Estimates for ideal, clean interfaces

At the ML-estimated r2SCAN+rVV10 level, a Pt(100) [Fm-3m]/InGaP2(112) [P-4m2] [zincblende (110)] stack (remark: this method failed a lab check: work of separation) shows a work of separation (WoS) of 3.5 J/m2.
According to ML-estimated r2SCAN+rVV10, F-43m GaN(100) on P4mm BaTiO3(100) has a work of separation (WoS) of 2.06 J/m2.
According to ML-estimated r2SCAN+rVV10, Pm-3m LaPb3(100) on F-43m BN(100) (remark: this method failed a lab check: work of separation) has a work of separation (WoS) of 1.89 J/m2.
According to ML-estimated r2SCAN+rVV10, a MgPd(110) [Pm-3m]/LaBr3(10-10) [P6_3/m] stack (remark: this method failed a lab check: work of separation) has a work of separation (WoS) of 0.41 J/m2.
According to ML-estimated r2SCAN+rVV10, an AuZn(110) [Pm-3m]/CsO(011) [Immm] stack (remark: this method failed a lab check: work of separation) has a work of separation (WoS) of 0.51 J/m2.
According to ML-estimated r2SCAN+rVV10, a MoP(0001) [P-6m2]/Zr5Al3C(10-10) [P6_3/mcm] stack has a work of separation (WoS) of 4.36 J/m2.
According to ML-estimated r2SCAN+rVV10, P63/mmc C(0001) on R-3m CaUO4(01-12) (remark: this method failed a lab check: work of separation) has a work of separation (WoS) of 0.25 J/m2.
At the ML-estimated r2SCAN+rVV10 level, a Pt2Ge3(100) [Pnma]/HfSi(001) [Pnma] stack shows a work of separation (WoS) of 2.98 J/m2.
According to ML-estimated r2SCAN+rVV10, P63/mmc Re(10-10) on P4/mcc NbTe4(110) has a work of separation (WoS) of 2.16 J/m2.
At the ML-estimated r2SCAN+rVV10 level, a CaO2(001) [I4/mmm]/MgSc2S4(100) [Fd-3m] stack shows a work of separation (WoS) of 0.48 J/m2.
According to ML-estimated r2SCAN+rVV10, a Ru4Si3(010) [Pnma]/YZn(110) [Pm-3m] stack has a work of separation (WoS) of 3.3 J/m2.
According to ML-estimated r2SCAN+rVV10, a Zr(0001) [P6_3/mmc]/NbBO4(100) [I4_1/amd] stack (remark: this method failed a lab check: work of separation) has a work of separation (WoS) of 3.46 J/m2.
At the ML-estimated r2SCAN+rVV10 level, a TaAs2(20-1) [C2/m]/Ti5Se4(110) [I4/m] stack shows a work of separation (WoS) of 1.67 J/m2.
At the ML-estimated r2SCAN+rVV10 level, a NdS(100) [Fm-3m]/RbSmS2(11-20) [R-3m] stack (remark: this method failed a lab check: work of separation) shows a work of separation (WoS) of 0.85 J/m2.
At the ML-estimated r2SCAN+rVV10 level, a NbN(100) [Fm-3m]/Cu3Sn(001) [Pmmn] stack shows a work of separation (WoS) of 1.47 J/m2.
According to ML-estimated r2SCAN+rVV10, a FeRh(111) [Pm-3m]/SrCuAs(0001) [P6_3/mmc] stack (remark: this method failed a lab check: work of separation) has a work of separation (WoS) of 2.11 J/m2.
At the ML-estimated r2SCAN+rVV10 level, a TiB2(0001) [P6/mmm]/TiSi2(001) [Fddd] stack shows a work of separation (WoS) of 4.65 J/m2.
At the ML-estimated r2SCAN+rVV10 level, an InSb(110) [F-43m]/CdS(11-20) [P6_3mc] stack shows a work of separation (WoS) of 0.39 J/m2.
At the ML-estimated r2SCAN+rVV10 level, an InSe(0001) [R3m]/TlBr(110) [Pm-3m] stack shows a work of separation (WoS) of 0.26 J/m2.
According to ML-estimated r2SCAN+rVV10, a Nb6C5(110) [C2/m]/HfRu(110) [Pm-3m] stack has a work of separation (WoS) of 3.72 J/m2.
At the ML-estimated r2SCAN+rVV10 level, a LiGa(111) [Fd-3m]/HfGe2(001) [Cmcm] stack shows a work of separation (WoS) of 1.2 J/m2.
At the ML-estimated r2SCAN+rVV10 level, a HoMg(100) [Pm-3m]/AlAs(110) [F-43m] stack (remark: this method failed a lab check: work of separation) shows a work of separation (WoS) of 2.18 J/m2.
At the ML-estimated r2SCAN+rVV10 level, Zn(0001) on a C40-type VSi2(0001) substrate (remark: this method has passed no lab check, and failed one on pairs that react) shows an interfacial cleavage energy of 1.92 J/m2.
At the ML-estimated r2SCAN+rVV10 level, a Pt(110) [Fm-3m]/As2Se3(010) [P2_1/c] stack (remark: this method failed a lab check: work of separation) shows a work of separation (WoS) of 1.71 J/m2.